{"formula": "SrAuSnF7", "sg": "Pmmm", "case": "F migration by the interstitial mechanism, charge: -1, path: the easiest", "xc": "ML-HSE06 on a learned potential's paths", "diffusion barrier [eV]": 0.4}
{"formula": "Al2MgN4Sn", "sg": "I-42m", "case": "migration of the magnesium vacancy, ion charge: 2, path: the easiest", "xc": "ML-r2SCAN on a learned potential's paths", "diffusion barrier [eV]": 3.2}
{"formula": "BiNaO8SW", "sg": "I-4", "case": "migration of the oxygen vacancy, ion charge: -2, path: the easiest", "xc": "ML-HSE06 on a learned potential's paths", "diffusion barrier [eV]": 0.6}
{"formula": "CaIn2O6Si", "sg": "R3", "case": "migration of the oxygen vacancy, ion charge: -2, path: the easiest", "xc": "ML-HSE06 on a learned potential's paths", "diffusion barrier [eV]": 0.8}
{"formula": "B4BaSi2", "sg": "R3m", "case": "migration of the barium vacancy, path: the easiest", "xc": "ML-HSE06 on a learned potential's paths", "diffusion barrier [eV]": 1.3}
{"formula": "Ta2Ti3V4S6O12", "sg": "Cmmm", "case": "V migration by the vacancy mechanism, charge: 2, path: the easiest", "xc": "ML-r2SCAN on a learned potential's paths", "diffusion barrier [eV]": 2.0}
{"formula": "Sr4Li8Pu3Pd2O18", "sg": "P21", "case": "O migration by the vacancy mechanism, charge: -2, path: the easiest", "xc": "ML-r2SCAN on a learned potential's paths", "diffusion barrier [eV]": 1.0}
{"formula": "BiLa2N2", "sg": "I4/mmm", "case": "N migration by the vacancy mechanism, path: the easiest", "xc": "ML-r2SCAN on a learned potential's paths", "diffusion barrier [eV]": 1.0}